tetragonal RhZn$_2$Ga intermetallic (P4$_2$/mnm); ML-r2SCAN+rVV10; predicted electronic band gap: 0.00 eV
AuPt deposited on ZrO$_2$; ML-r2SCAN meta-GGA (remark: a learned potential made the glass); unrelaxed W$_{ad}$: 0.98 J/m^2